{"formula": "tetragonal Ir8MgSr2", "sg": "P4/mmm", "xc": "ML-r2SCAN", "reflectance (λ = 550 nm) [%]": 66}
{"formula": "tetragonal TiCu2BaS4", "sg": "I-42m", "xc": "ML-r2SCAN", "vibrational Helmholtz free energy at 298 K [meV per atom]": -21}